Estimates for ideal, clean interfaces

ML-predicted r²SCAN+rVV10 predicts that the tetragonal Mo3B2(110)/rhombohedral InF3(10-14) interface (remark: this method failed a lab check: work of separation) has an interface separation energy of 2.16 J/m^2. ML-predicted r²SCAN+rVV10 predicts that the cubic Ca(100)/cubic Ba2MgWO6(110) interface (remark: this method failed a lab check: work of separation) has an interface separation energy of 1.58 J/m^2. ML-predicted r²SCAN+rVV10 predicts that Fm-3m Al(100) on R-3c Zr3O(11-23) has an interface separation energy of 3.04 J/m^2. ML-predicted r²SCAN+rVV10 gives the Y(0001)/Nb2O5(100) interface (remark: this method failed a lab check: a work of adhesion's change between two substrates) a work of interfacial separation per unit area of 3.79 J/m^2. ML-predicted r²SCAN+rVV10 gives the TaN(10-10) [P-6m2]/tetragonal NbRu(111) interface an interface separation energy of 3.79 J/m^2. ML-predicted r²SCAN+rVV10 predicts that the hexagonal Ru7B3(10-10)/cubic Nb3Au(100) interface has an interface separation energy of 5.08 J/m^2. ML-predicted r²SCAN+rVV10 predicts that the cubic ScSe(100)/cubic Mo3Ge(100) interface has an interface separation energy of 2.05 J/m^2. ML-predicted r²SCAN+rVV10 gives the tetragonal TiAl3(001)/tetragonal Sr4As2O(001) interface (remark: this method failed a lab check: work of separation) an interface separation energy of 1.03 J/m^2.